A fitted model's guesses:

When monoclinic FePdGaO₆ [No. 4] is calculated with ML-r2SCAN+U, the normalized volume derivative of the magnetic moment, (V/M)(dM/dV) is 0.45.

When orthorhombic Fe₆AuGe₂ [No. 71] is calculated with ML-r²SCAN, the normalized volume derivative of the magnetic moment, (V/M)(dM/dV) is 0.61.

When monoclinic Ba₃NbMn₂O₉ [No. 8] is calculated with ML-r2SCAN+U, the normalized volume derivative of the magnetic moment, (V/M)(dM/dV) is 0.43.

We ran ML-r2SCAN+U on monoclinic Zn₃Ni₂Bi₅F₂₅ [No. 4] and found that its normalized volume derivative of the magnetic moment, (V/M)(dM/dV) is -0.05.

We ran ML-r²SCAN on orthorhombic ZrNiRuIr [No. 47] and found that its normalized volume derivative of the magnetic moment, (V/M)(dM/dV) is 7.62.

When tetragonal TiFe₄Ni₈ [No. 139] is calculated with ML-r²SCAN, the normalized volume derivative of the magnetic moment, (V/M)(dM/dV) is 0.80.

When trigonal CaLa₂Te₆RuRh₄O₂₄ [No. 143] is calculated with ML-r²SCAN, the normalized volume derivative of the magnetic moment, (V/M)(dM/dV) is 0.17.

We ran ML-r²SCAN on hexagonal Y₅CrPb₃ [No. 189] and found that its normalized volume derivative of the magnetic moment, (V/M)(dM/dV) is 0.39.

When CoRh2Se4 [Fd-3m] is calculated with ML-r²SCAN, the normalized volume derivative of the magnetic moment, (V/M)(dM/dV) is 0.60.

We ran ML-r2SCAN+U on orthorhombic BaFeCl₅ [No. 19] and found that its normalized volume derivative of the magnetic moment, (V/M)(dM/dV) is 0.02.

We ran ML-r²SCAN on tetragonal Ca₂HfZrFe₂PN [No. 129] and found that its normalized volume derivative of the magnetic moment, (V/M)(dM/dV) is 0.99.

We ran ML-r²SCAN on hexagonal La₆NiSb₂ [No. 189] and found that its normalized volume derivative of the magnetic moment, (V/M)(dM/dV) is 4.66.

When cubic Cr₆ZnGa [No. 200] is calculated with ML-r²SCAN, the normalized volume derivative of the magnetic moment, (V/M)(dM/dV) is 1.05.

We ran ML-r²SCAN on orthorhombic Ho₆Co₂In [No. 71] (remark: 4f moments left out) and found that its normalized volume derivative of the magnetic moment, (V/M)(dM/dV) is 4.85.

We ran ML-r²SCAN on monoclinic Ba₆Al₆Fe₅Rh₂Au₂ [No. 14] and found that its normalized volume derivative of the magnetic moment, (V/M)(dM/dV) is 0.40.

When orthorhombic Hf₂Ni₃Rh₃ [No. 47] is calculated with ML-r²SCAN, the normalized volume derivative of the magnetic moment, (V/M)(dM/dV) is 2.06.